* MnZnZr (space group P-6m2, No. 187): ML-r²SCAN shear modulus 64 GPa
* In₂HgSiP₄ (space group I-42m, No. 121), temperature: 300: ML-r2SCAN+rVV10 isotopically pure average lattice thermal conductivity at 300 K (r2SCAN, BTE) 6 W/mK